Compound  Symmetry  System  Functional  Defect formation enthalpy ΔHf [eV]
triclinic TlLiCuBi2S5  #2  neutral S vacancy, S-rich limit  ML-r²SCAN  0.57
cubic ordered Hf0.75Ti0.25C  #221  neutral C vacancy, C-rich limit  ML-r²SCAN  0.83
hexagonal Zn2AuInO4  #187  neutral Au vacancy, Au-rich limit  ML-r²SCAN  0.51
hexagonal V5Zn6Rh5  #191  neutral Zn vacancy, Zn-rich limit  ML-r²SCAN  1.55
hexagonal YInO3  #185  neutral O vacancy, O-rich limit  ML-r²SCAN  4.28
CoLi3Sn8  Pm-3m  neutral Sn vacancy, Sn-rich  ML-r²SCAN  0.55
orthorhombic NiBi  #51  neutral Bi vacancy, Bi-rich limit  ML-r²SCAN  1.62
hexagonal Ba3NiCr2O9  #194  neutral Cr vacancy, Cr-rich limit  ML-r2SCAN+U  8.47
BaMgNiIn3  P4/mmm  neutral In vacancy, In-rich  ML-r²SCAN  1.37
rhombohedral CaSn2Ge(SO4)6  #146  neutral O vacancy, O-rich limit  ML-r²SCAN  1.86
Ni2IrO5  Pnna  neutral O vacancy, O-rich  ML-r2SCAN+U  2.19
Li2B3O4N  Pm  neutral O vacancy, O-rich  ML-r²SCAN  6.77
monoclinic Rb2Pt5S6  #14  neutral S vacancy, S-rich limit  ML-r²SCAN  2.73
tetragonal Ti3Ni2Si2N3  #139  neutral N vacancy, N-rich limit  ML-r²SCAN  2.58
monoclinic Sr8Ga8O19  #8  neutral Sr vacancy, Sr-rich limit  ML-r²SCAN  6.62
monoclinic Mo4PdInN2  #10  neutral N vacancy, N-rich limit  ML-r²SCAN  1.57
triclinic Fe2Ge2S5O  #2  neutral S vacancy, S-rich limit  ML-r2SCAN+rVV10  1.79
tetragonal Na2TiVO5  #129  neutral O vacancy, O-rich limit  ML-r2SCAN+U  4.68
cubic CaLaMgZn  #216  neutral La vacancy, La-rich limit  ML-r²SCAN  1.87
triclinic In4Ge9Bi2Te18  #1  neutral Ge vacancy, Ge-rich limit  ML-r2SCAN+rVV10  0.19
orthorhombic LiSrN  #62  neutral N vacancy, N-rich limit  ML-r²SCAN  2.52
Cu2BeGeS4  I-42m  neutral Ge vacancy, Ge-rich  ML-r²SCAN  3.11
Fe15Pd44P  P4/m  neutral Pd vacancy, Pd-rich  ML-r²SCAN  1.13
tetragonal Cu2InBO4  #82  neutral In vacancy, In-rich limit  ML-r²SCAN  1.65